Properties predicted by machine learning for materials that may not exist (not simulated directly):

| formula | symmetry | theory | reflectance at a wavelength of 450 nm [%] |
|---|---|---|---|
| BaPtAu4 | No. 160 | ML-r2SCAN | 50.2 |